Rough figures, taken from calculations and perturbed at random

compound & space group & system & theory & remark & (6−/8−) charge transition level below the CBM [eV] \\
\hline
HfO2 & Pca2_1, no. 29 & N–Ta complex (N_{O}–Ta_{Hf}) & approximate HSE & some electrons of N_O–Ta_Hf(-6) may be the host's own; N_O–Ta_Hf(-6) may not be converged; some electrons of N_O–Ta_Hf(-8) may be the host's own; N_O–Ta_Hf(-8) may not be converged & -0.28 \\